crystal & space group & system & method & remark & result \\
\hline
Hf$_{0.7}$Si$_{0.3}$O$_{1.71}$N$_{0.19}$/Ge insulator-semiconductor interface & - & - & ML-r2SCAN with hybrid band edges & a learned potential made the glass; this method failed a lab check & conduction-band offset ΔE$_{c}$ (barrier for electrons) 2.81 eV \\
CaGe/Ge(001) & - & - & ML-DFT (r2SCAN) & - & interface energy 0.53 J/m2 \\
Ba$_{2}$BiCa$_{2}$SbSe & P$\bar{1}$, #2 & neutral v$_\text{Sb}$, Sb-rich & ML-r2SCAN+rVV10 & - & E$_{f}$ 3.77 eV \\
Au$_{8}$CoNi$_{3}$Sr$_{6}$Zn$_{4}$ & P4mm, #99 & - & ML-DFT (r2SCAN) & - & shear modulus μ 23.1 GPa \\
C$_{3}$Mo$_{2}$ScTi(100) slab & Cm, #8 & - & ML-DFT (r2SCAN) & - & surface formation energy 2.53 J/m2 \\
Pt$_{2}$Si/4H-SiC(000$\bar{1}$) & - & - & ML-r2SCAN with HSE06 band edges & this method failed a lab check & n-type Schottky barrier 1.18 eV \\
ordered In$_{0.5}$Al$_{0.5}$P & P$\bar{4}$m2, #115 & Ni$_\text{Al}$ & an ML model of the study of a defect (r2SCAN, against HSE06's band edges) & further charges may be stable & defect formation energy E$_{f}$ (E$_{F}$ at midgap, most favorable chemical potentials) 1.57 eV \\
amorphous Si$_{0.56}$Al$_{0.44}$O$_{0.946}$N$_{0.556}$ & - & - & ML-DFT (r2SCAN) & a learned potential made the glass & formation energy E$_{f}$ -2.23 eV per atom \\
monolayer α-In2Se3 (octahedral In down) on Au(110) & - & - & ML-r2SCAN+rVV10 with HSE06 band edges & this method failed a lab check & n-type Schottky barrier -0.49 eV \\
Hg$_{2}$N$_{2}$Sc$_{3}$(10$\bar{1}$0) slab & R$\bar{3}$m, #166 & - & ML-RPBE & - & RPBE adsorption energy of C 2.76 eV \\
film of trigonal La$_{2}$O$_{3}$(0001) on cubic Si(110), lattice match 2 & - & - & ML-r2SCAN+rVV10 & this method failed a lab check & work of separation per unit area 1.46 J/m2 \\
BaSb$_{2}$Te$_{4}$ & Pnma, #62 & at 300 K & ML-r2SCAN+rVV10 & - & monoisotopic lattice thermal conductivity 0.65 W m-1 K-1 \\